Approximate values from a learned model for materials that may not exist.

compound  symmetry  method  elastic constant (C12) [GPa]
ScIrNiP2  P-421m  ML-DFT-r2SCAN  131
La2Ag3CuGa4  P-4m2, tetragonal  ML-DFT-r2SCAN  44
Ba2Eu3InAu5  P-6m2, hexagonal  ML-DFT-r2SCAN  40
HfIrCuIn  F-43m, cubic  ML-DFT-r2SCAN  160
Ge2Rh3Sn5  Ibam, orthorhombic  ML-DFT-r2SCAN  88
GdNi2Au2  Cmme  ML-DFT-r2SCAN  109
Li6Ca3Si3S14  Imm2  ML-DFT-r2SCAN  23
Ba2Pd3RhIr4  P-4m2, tetragonal  ML-DFT-r2SCAN  104
Ni3Cu2Zn  Fd-3m  ML-DFT-r2SCAN  157
YSn2  R-3m, rhombohedral  ML-DFT-r2SCAN  43
ScTi4Ir5  P4/mmm, tetragonal  ML-DFT-r2SCAN  137
Ba4VSi6As6  P-4m2, tetragonal  ML-DFT-r2SCAN  34
C6H4CdSi4P2  P21/m, monoclinic  ML-r²SCAN+rVV10  44
CdAlPSe  R3m, rhombohedral  ML-r²SCAN+rVV10  45
TbBeFe2Si  P1, triclinic  ML-DFT-r2SCAN  76
Ta5Si3N  P63/mcm, hexagonal  ML-DFT-r2SCAN  165
La3Ru2Pt7  I-4, tetragonal  ML-DFT-r2SCAN  129
O2Ge5Si3  P4mm  ML-DFT-r2SCAN  61
Nd5Ta4Ir2Ru2Rh2  Cmmm, orthorhombic  ML-DFT-r2SCAN  102
Cs2BiTe  Pbcm, orthorhombic  ML-r²SCAN+rVV10  12
Dy2LiMgO  P4/mmm, tetragonal  ML-DFT-r2SCAN  42
Ta3MnB18W6  I-42m  ML-DFT-r2SCAN  170
Mg9Al6In9Ag2Pt  P1, triclinic  ML-DFT-r2SCAN  40
GdNi2Ga2  I4/mmm, tetragonal  ML-DFT-r2SCAN  82